Estimates, from a fitted model

For each compound: ML-estimated bandgap [eV]; ML-estimated high-frequency dielectric constant; ML-estimated thermal conductivity [W/(m K)]; ML-estimated α_L [10⁻⁶/K]; ML-estimated energy of formation [eV/at.]
Zn₀.₄₂Mg₀.₅₈WO₄ = 4.1 4.23 3.0 8.3 -2.4
LiNb₀.₄Ta₀.₆O₃ = 4.1 4.78 3.7 12.9 -2.9
KGd₂CuSe₄ = 1.7 6.5 1.3 15.3 -1.7
Cs2LiDyI6 = 4.0 3.60 0.40 38.6 -1.7
Nd₅Ge₄TeAs₃Se₆ = 0.9 12.5 1.0 12.1 -1.3
In₀.₀₃Ga₀.₉₇V₄Se₈ = 0.17 14.0 2.0 11.2 -0.9
K2Te0.95W0.05O3 = 3.9 2.84 1.2 29.9 -1.7
CaAl₂RuSe₆ = 1.5 6.8 1.0 11.4 -1.1